Estimates, from a fitted model

Table. ML-estimated polycrystalline bulk modulus [GPa].
La3ScN4 = 127
VSi (P213) = 177
TmBe13 = 122
Hf0.21W0.79 = 260
Cs9CdSb6I29 = 12.7
BaMn2O5 = 112
Ni4Sn3.14Sb8.86 = 79
Fe0.98Ni0.02As = 117